Learned estimates of DFT results for materials that may not exist (not first-principles results)

formula	symmetry	case	functional	remark	ionisation energy [eV]
Al₂Ga₂Eu₂O₉	Pbam, No. 55	(100) surface plane, from the bulk band edges	ML-r2SCAN meta-GGA	-	5.74
CoTm₂BaO₅	Pnma, No. 62	(100) surface plane, from the bulk band edges	ML-r2SCAN+U	4f levels left out	4.10
Al₂GaInO₆	C2/c, No. 15	(100) surface plane, from the bulk band edges	ML-HSE06 hybrid DFT	-	8.96
AgIrS2	P2/c	(10-1) surface, from the bulk band edges	ML-r2SCAN meta-GGA	-	5.43
perovskite TmLaO₃	-	(010) surface plane, from the bulk band edges	ML-r2SCAN meta-GGA	4f levels left out	4.13
Ti₃Ba₂O₈	P2₁2₁2, No. 18	(010) surface plane, from the bulk band edges	ML-r2SCAN meta-GGA	-	5.32
CuLi₂P₂O₇	C2/c, No. 15	(001) surface plane, from the bulk band edges	ML-HSE06 hybrid DFT	-	8.35
Be₂SeTe	I4̄2d, No. 122	(102) surface plane, from the bulk band edges	ML-r2SCAN meta-GGA	-	5.69
Pb₂TcO₆	C2/c, No. 15	(110) surface plane, from the bulk band edges	ML-r2SCAN+U	-	5.33
Ta₂BaO₆	R3̄, No. 148	(022̄1) surface plane, from the bulk band edges	ML-r2SCAN meta-GGA	-	7.38
Cd3Fe2TeSe4	Imm2	(010) surface, from the bulk band edges	ML-r2SCAN+rVV10	-	5.31
BaBeTe2	I-42d	(110) surface, from the bulk band edges	ML-HSE06 hybrid DFT	-	4.58
SnScRbO₄	Pm, No. 6	(111̄) surface plane, from the bulk band edges	ML-r2SCAN meta-GGA	-	5.40
Ga₂SbP	I4̄2d, No. 122	(111) surface plane, from the bulk band edges	ML-r2SCAN+rVV10	-	4.89
Pr₈H₁₀C₁₁S₆N₆	Pnma, No. 62	(101) surface plane, from the bulk band edges	ML-HSE06 hybrid DFT	4f levels left out	5.86
GaAgGeSe₄	I4̄, No. 82	(110) surface plane, from the bulk band edges	ML-HSE06 hybrid DFT	-	6.49
MgSe	Pbca	(001) surface, from the bulk band edges	ML-r2SCAN meta-GGA	-	6.50
AlIn₂P₃	Cc, No. 9	(111̄) surface plane, from the bulk band edges	ML-HSE06 hybrid DFT	-	5.71
ScAl₂F₉	P3̄m1, No. 164	(011̄1) surface plane, from the bulk band edges	ML-r2SCAN+U	-	11.33
Si3O4	P42/mbc	(100) surface, from the bulk band edges	ML-HSE06 hybrid DFT	-	6.35
MnCaSiO₄F	P1̄, No. 2	(110) surface plane, from the bulk band edges	ML-r2SCAN meta-GGA	-	5.93
W₂ZnO₅	P2₁, No. 4	(012) surface plane, from the bulk band edges	ML-r2SCAN meta-GGA	-	5.05
BiGa₂₆As₂₇	F4̄3m, No. 216	(110) surface plane, from the bulk band edges	ML-r2SCAN meta-GGA	-	4.93
MnAsS₃	C2/m, No. 12	(001) surface plane, from the bulk band edges	ML-r2SCAN+rVV10	-	6.01